Estimates for ideal, clean interfaces

trigonal La$_{2}$O$_{3}$ (01-11) with an orthorhombic SnS (100) overlayer | estimated r²SCAN+rVV10 | ideal work of separation: 0.56 J/m²
rhombohedral NiS (02-21) with an α-Ti$_{2}$Se (100) overlayer | estimated r²SCAN+rVV10 | ideal work of separation: 3.2 J/m²
tetragonal KGa$_{3}$ (112) with a cubic LuS (100) overlayer | estimated r²SCAN+rVV10 (remark: this method failed a lab check: work of separation) | ideal work of separation: 1.15 J/m²
cubic Ge (100) with a tetragonal CoGa$_{3}$ (001) overlayer | estimated r²SCAN+rVV10 (remark: this method failed a lab check: work of separation) | ideal work of separation: 2.08 J/m²
Cd (0001) on top of β-YF3-type YF$_{3}$ (111) | estimated r²SCAN+rVV10 (remark: this method failed a lab check: a work of adhesion's change between two substrates) | ideal work of separation: 0.37 J/m²
orthorhombic AlTaO$_{4}$ (010) with a hexagonal BeO (11-20) overlayer | estimated r²SCAN+rVV10 | ideal work of separation: 2.21 J/m²
Fm-3m Au(110) on P63/mcm Zr5Al3C(0001) | estimated r²SCAN+rVV10 | ideal work of separation: 3.78 J/m²
trigonal ZrTe$_{2}$ (0001) with a cubic Ba$_{3}$SnO (111) overlayer | estimated r²SCAN+rVV10 | ideal work of separation: 1.29 J/m²